These calculated values have been blurred a little, so none is exact

[approximate HSE06] zinc-blende CdTe, complex of one Cl atom in place of a host Te atom and In occupying one Cd site at nearest-neighbour separation: +2/0 level, VBM-referenced = 0.72 eV
[approximate HSE06] baddeleyite (ZrO2), one Y atom in place of a host Zr atom and a single Mg atom replacing Zr side by side (remark: the host may rearrange around Mg_Zr–Y_Zr(+1)): thermodynamic +1/0 level above the valence band = 0.68 eV
[approximate r2SCAN] HfO2 [Pca21], W migration by the vacancy mechanism, polar orthorhombic, on Hf's site, paired with a vacancy of Hf, charge -2: migration enthalpy (along [1 0 0]) = 2.89 eV
[approximate HSE06] 4H-SiC, nearest-neighbor pair of interstitial O and a Ge_Si substitution: +1/0 level, VBM-referenced = -0.11 eV
[approximate HSE06] zinc-blende ZnSe, nearest-neighbor pair of a missing Zn atom and the Se vacancy: binding energy (Fermi level at the conduction band's bottom) = 0.98 eV
[approximate HSE06] wurtzite AlN, Mg_Al-V_N complex: neutral binding energy = 4.6 eV
[approximate HSE06] rutile SnO2 [P42/mnm], Nb_Sn-V_O pair: neutral complex dissociation energy = -0.01 eV
[approximate HSE06] crystalline InGaZnO4, with Ga and Zn ordered in rows, Co in interstitial configuration in the +2 charge state, unpaired electrons: 3: hopping barrier for long-range diffusion (along [0 1 0]) = 0.18 eV
[approximate HSE06] C [Fd-3m], H atom at an interstitial site beside an extra, interstitial C atom: (0/-1) level measured from the valence band maximum = 3.85 eV
[approximate HSE06] hexagonal GaN, vacancy on the Ga site beside an Al atom occupying a Ga site: energy released by the reaction Al_Ga(0) + v_Ga(-2) → Al_Ga–v_Ga(-2) = 0.15 eV
[approximate HSE06] hexagonal La2O3, complex of Sr substituting for La and a missing La atom (remark: Sr_La–v_La(+1) can rearrange into a lower defect; the host may rearrange around Sr_La–v_La(+1); a lower state of Sr_La–v_La(+1) may be missing; the host may rearrange around Sr_La(+1); the host may rearrange around v_La(0)): pair binding energy for a Fermi level at the host's own trapped hole's level = 1.42 eV
[approximate HSE06] α-SnO, N_O-V_Sn complex: binding energy (attraction positive) for N_O(-1) + v_Sn(-2) → N_O–v_Sn(-3) = -2.02 eV
[approximate HSE06] wurtzite ZnO [P63mc], nearest-neighbour pair of a single S atom replacing O and Ag at a site normally held by Zn: 0/-1 level, VBM-referenced = 1.89 eV
[approximate r2SCAN] bulk 2H-WS2, 0 state of Fe interstitial, unpaired electrons: 2: migration enthalpy (within the (0 0 1) plane) = 0.51 eV
[approximate HSE06] bixbyite In2O3, Ga on In's site next to N on O's site: energy lowering upon pairing, Ga_In(0) + N_O(+3) → Ga_In–N_O(+3) = 1.51 eV
[approximate HSE06] cubic Y2O3, complex of substitutional N on the O sublattice and the Y vacancy (remark: N_O–v_Y(-4) may not be converged): binding energy (positive if they attract) (Fermi level at the conduction band's bottom) = -1.61 eV